Machine-learning estimates, not calculations

At the surrogate r2SCAN level, interstitially diffusing Sr [+2] in HfSiO4 (zircon-type) shows a migration barrier of 0.78 eV.
According to ML-estimated r2SCAN, N on the Si site paired with a Si vacancy carrying total charge +2 in 4H-SiC has a migration enthalpy of 6.84 eV.
According to ML-estimated HSE06, substitutional Mn on the Zr sublattice diffusing with a Zr vacancy with charge -3 in ZrO2 (monoclinic) has a migration barrier of 2.72 eV.
According to ML-estimated HSE06, interstitial Ta atoms in charge state +3 in Ge (diamond-cubic) has a migration energy of 1.52 eV.
According to ML-estimated HSE06, migration of interstitial lanthanum in Y3Al5O12 in Ia-3d (garnet, charge +3) has a migration energy of 1.59 eV.
According to ML-HSE06, B-site Ni with an adjacent B vacancy in the 0 charge state in zinc-blende BAs has a rate-limiting migration barrier of 3.42 eV.
At the surrogate r2SCAN level, interstitial W atoms in charge state +3 in Al2O3 in R-3c (corundum) shows an activation energy for migration of 3.59 eV.
According to ML-r2SCAN, Ge(B) diffusing via V(B) in the -2 charge state in BN in F-43m (zinc-blende) has a migration enthalpy of 3.59 eV.
According to estimated HSE06, substitutional Pd on the Si sublattice diffusing with a Si vacancy, q = -1 in Si (diamond-cubic) has a migration energy of 1.35 eV.
According to surrogate r2SCAN, interstitially diffusing Zr with charge +4 in YOF (rhombohedral) has a rate-limiting migration barrier of 2.43 eV.
According to ML-r2SCAN, As_O + V_O complex in charge state +3 in HfO2 in P21/c (monoclinic) has a migration barrier of 2.74 eV.
According to ML-r2SCAN, mobile interstitial Ta, q = +5 in BeO in P63mc (wurtzite) has a long-range migration barrier of 3.49 eV.
According to ML-r2SCAN, N on Ni moving with a neighbouring V_Ni in orthorhombic NiSi has a kinetic barrier to long-range diffusion of 1.98 eV.
According to estimated r2SCAN, Pd_Ag with a neighbouring V_Ag in Ag (fcc) has an energy barrier for diffusion (excluding formation) of 0.72 eV.
At the ML-estimated r2SCAN level, the -3 state of Sc-site As with an adjacent Sc vacancy in Sc2O3 (bixbyite) shows a kinetic barrier to long-range diffusion of 2.44 eV.
According to estimated HSE06, Bi(i) in the -1 charge state in CdTe (zinc-blende) has a kinetic barrier to long-range diffusion of 0.91 eV.